Compound  Method  Remark  Electron barrier [eV]
cubic Y2C3(110) on a monoclinic MgV2O6(001) substrate  ML-r2SCAN+rVV10 with HSE06 band edges  this method failed a lab check  0.49
cubic TiC(100) on a monoclinic V2Se9(110) substrate  ML-r2SCAN+rVV10 with HSE06 band edges  this method failed a lab check  0.84